Read every value below as a machine-learned estimate of what the stated method would give, not as a calculation or measurement. Some random noise has been added.

The predicted pair stabilization energy (energy saved by combining two neutral defects into a neutral complex) for the first-neighbour pair formed by Pd on the N sublattice and the Hf_N substitutional defect in Si2N2O, using ML-predicted HSE06, is 0.6 eV.
The pair dissociation energy (energy needed to split the neutral pair into isolated neutral defects) obtained with ML-predicted HSE06 for one Mn atom in an interstitial position directly beside a single Ti interstitial in Si (Fd-3m) is 1.6 eV.
At the ML-predicted HSE06 level, the defect-defect binding energy for WS2 (P63/mmc) with one Sb atom in place of a host S atom sitting right next to the Cr interstitial (remark: all defects neutral) is about 1.1 eV.
For the association energy (energy released on pairing, with all species neutral) for substitutional Fe on the Ti site and Si at a site normally held by O side by side in TiO2 (P42/mnm), the ML-predicted HSE06 value is about 1.5 eV.
The ML-predicted HSE06 prediction for the pairing energy (isolated neutral defects minus neutral pair, positive if bound) of bulk 2H-MoS2 with interstitial O sitting right next to P at a site normally held by S is 1.2 eV.
ML-predicted r2SCAN segregation energy (minimum dopant energy over interface sites minus its energy within the semiconductor) for an interface between BaGe (relaxed from COD 2311050) and Si(001) containing an interstitial Mo atom (remark: an idealized interface): about -0.9 eV.
